cubic RuSe<sub>2</sub>(100)/spinel MgSc<sub>2</sub>S<sub>4</sub>(100) was studied in ML-r²SCAN+rVV10 with HSE06 band edges, where its E<sub>v</sub>(film) - E<sub>v</sub>(substrate) equals 0.9 eV.

Within ML-DFT (r2SCAN), GdSi<sub>2</sub> on top of GaN(000-1) is found to have an interface energy per unit area of 0.2 J/m².